{"formula": "lithium ruthenium sulfide (Li₂Ru₅S₄)", "sg": "No. 55", "case": "neutral V_Ru center, at the Ru-rich extreme", "xc": "ML-r²SCAN", "defect formation energy without geometry optimisation [eV]": 1.3}